# Machine-learning estimates for materials that may not exist (not simulated directly)

hexagonal Ca₄CuP₃ (P6₃/mmc) by ML-r2SCAN shifted to the HSE06 gap → direct absorption at 589 nm 3.6 per μm
orthorhombic copper antimony diselenide (CuSbSe₂) (Pnma) by ML-r2SCAN+rVV10 shifted to the HSE06 gap → direct absorption at 589 nm 29.4 per μm
tetragonal LiZn₂GaS₄ (P4̄m2) by ML-r2SCAN shifted to the HSE06 gap → direct absorption at 589 nm 0.0 per μm
monoclinic lutetium calcium oxyborate (Ca₄LuO(BO₃)₃) (Cm) by ML-r2SCAN shifted to the HSE06 gap → direct absorption at 589 nm 0.0 per μm